Calculated results with some random noise added

formula  symmetry  case  method  remark  result
wurtzite AlN  P63mc  Si on Al's site next to interstitial N  approximate HSE06  -  energy released by the reaction Si_Al(+1) + N_i(-1) → Si_Al–N_i(0) 1.2 eV
theta-Al2O3  C2/m  Si atom occupying an Al site paired with an Al vacancy  approximate HSE06  v_Al(-3) may not be converged  binding energy (positive if they attract) (Fermi level at mid-gap) 1.41 eV